Within ML-r2SCAN meta-GGA, crystalline CuW/a-HfO<sub>2</sub>, with 4.5 O/nm² at the interface (remark: a learned potential made the glass) is found to have an unrelaxed W<sub>sep</sub> of 2.9 J/m^2.
Within ML-r2SCAN meta-GGA, Lu3Ti on amorphous SiO2 (remark: a learned potential made the glass) is found to have an unrelaxed W<sub>sep</sub> of 3.6 J/m^2.